Calculated results with some random noise added

Yttrium in place of one hafnium atom paired with a hydrogen interstitial in m-HfO2 was studied in approximate HSE06, where its binding energy for Y_Hf(-1) + H_i(+1) → Y_Hf–H_i(0) equals 0.4 eV.